compound, space group, system, functional, remark, result
"a-ZnO–K2O–Ta2O5 (61.1 mol% ZnO, 22.2 mol% K2O, 16.7 mol% Ta2O5)", -, -, ML-r²SCAN+rVV10, a learned potential made the glass, Young's modulus 52.3 GPa
InAs(110)/NiZn interface, -, -, ML-r2SCAN, -, interface energy 0.92 J/m²
"a-In2O3–WO3–SiO2–GeO2 (42.9 mol% In2O3, 22.9 mol% WO3, 22.9 mol% SiO2, 11.4 mol% GeO2)", -, -, ML-r²SCAN+rVV10, a learned potential made the glass, density 6.01 g/cm³
NbNO, R-3m, -, ML-HSE06, -, energy of formation -1.75 eV per atom
amorphous Zr60Hf17Ti15La8 oxide, -, -, ML-r²SCAN+rVV10, a learned potential made the glass, density 6.06 g/cm³
amorphous Al0.5Ga0.5O1.29N0.14/4H-SiC, -, -, ML-r²SCAN with hybrid band edges, a learned potential made the glass; this method failed a lab check, electron barrier -0.32 eV
CsHgBr2F, P21/m, "(30-1) surface, from the bulk band edges", ML-HSE06, -, ionization potential 7.13 eV
Zr20MoBi11, Amm2, (017) surface, ML-r2SCAN, -, surface energy 1.19 J/m²